Fm-3m Pt(100) on I-42m Cu2HgGeS4(110)
functional: ML-r2SCAN+rVV10 with HSE06 band edges
remark: this method failed a lab check
electron barrier: 0.3 eV

Ga2Ir7Y3 [R-3m]
functional: ML-r2SCAN meta-GGA
shear modulus: 80 GPa

Y2Zr3Al3Ge3 [C2/m]
functional: ML-HSE06 hybrid DFT
predicted band gap: 0.0 eV

amorphous silicon aluminum lanthanum oxide (Al/(Si+Al+La) = 0.32, La/(Si+Al+La) = 0.27)
functional: ML-r2SCAN meta-GGA
remark: a learned potential made the glass
formation energy: -3.2 eV/atom

Pnma SrY2O4(001) on R-3m Sb2Te3(0001)
functional: ML-r2SCAN+rVV10
remark: this method failed a lab check
work of separation: 0.4 J/m²

SnTi2O6 [Pbcn], F on O's site
functional: ML-r2SCAN with HSE06 band edges
remark: further charges may be stable
transition level above valence band (+1/0): 3.7 eV

(100)-oriented SnAu2La5 surface [P2_1]
functional: ML-r2SCAN meta-GGA
work function: 2.8 eV

Ni2ZrThTe2O12 [P-31c]
functional: ML-r2SCAN+U
hole mass: 6 m_e

Be2AgAuSe4 [I-42m], neutral gold vacancy, in the gold-rich limit
functional: ML-r2SCAN meta-GGA
formation energy: 0.9 eV

Ba5Sr35Ge8Te24 [Cmcm]
functional: ML-r2SCAN+rVV10
shear modulus: 21 GPa

rhombohedral Bi3Se4(0001) grown on cubic BP(111)A, fit 3
functional: ML-r2SCAN+rVV10
remark: this method failed a lab check
work of separation: 1.3 J/m²

calcium neptunate (CaNpO4) [Cmmm]
functional: ML-r2SCAN+U
formation energy: -3.2 eV/atom